Estimates, from a fitted model

# ML-estimated band gap energy [eV]; ML-estimated highest phonon frequency [cm⁻¹]
Dy(GaS<sub>2</sub>)<sub>3</sub> 2.77 403
LiLa<sub>2</sub>NbO<sub>6</sub> 4.02 749
InAs<sub>0.98</sub>Sb<sub>0.02</sub> 0.37 219
KCeS<sub>3</sub> 2.24 389
Cs<sub>2</sub>GePbSe<sub>4</sub> 1.84 274
Na<sub>2</sub>Mn(SnSe<sub>3</sub>)<sub>2</sub> 1.65 263
CaTi<sub>0.44</sub>Mn<sub>0.56</sub>O<sub>3</sub> 1.87 783
LiCeCdSe<sub>3</sub> 2.17 295